We used a machine-learned model to estimate what the named method would give for every value below; these are not calculations or measurements. Some random noise has been added.

ML-predicted r2SCAN dopant segregation energy (positive if the dopant prefers the semiconductor interior to every interface site) for one H atom in an interstitial position at the buried interface of ZrSi-covered Ge(110) (remark: an idealized interface): about -1.6 eV.
If you need the interfacial work of separation (both surfaces relaxed, impurity retained by the one that binds it more strongly) for the Al(001)/C40-type TaSi2(0001) junction incorporating O at a coverage of 1/3 ML (remark: not checked against measurements), ML-predicted r2SCAN gives 1.78 J/m².
Method: ML-predicted HSE06; property: pairing energy (isolated neutral defects minus neutral pair, positive if bound); structure: Zn on the Ge sublattice next to interstitial vanadium in SiGe, ordered as zinc blende (the real alloy is random); value: 2.0 eV.
Applied to Hf at a site normally held by Cu immediately neighbouring the Cu vacancy in cuprite Cu2O (remark: all defects neutral), ML-predicted HSE06 gives the defect-pair binding energy as 4.0 eV.
Method: ML-predicted HSE06; property: pairing energy (isolated neutral defects minus neutral pair, positive if bound); structure: the H interstitial and Ni substituting for Si in adjacent positions in the Si (Fd-3m) lattice; value: about 1.9 eV.
Within the ML-predicted r2SCAN approximation, the interfacial work of separation (both surfaces relaxed, impurity retained by the one that binds it more strongly) for the Au(111)/TaSi2(11-21) (C40 structure) stack with an amount of B equivalent to 1/4 ML between the layers (remark: not checked against measurements) takes the value 2.02 J/m².
The short answer is that the ML-predicted r2SCAN relaxed separation work (lower of the values for leaving the impurity on the film or on the substrate) for the Rh(111)/Pt-ended delafossite-type PtCoO2(0001) interface with an amount of Cl equivalent to 1/4 ML (remark: not checked against measurements) is 1.5 J/m².
The value we adopt for the ML-predicted r2SCAN bulk-to-interface transfer energy (dopant energy at the best interface site minus that in the semiconductor) of S at an interstitial site at the boundary between Si(001) and a film of amorphous Al2Ti2O7 (remark: an idealized interface; a learned potential made the glass) is about -3.3 eV.
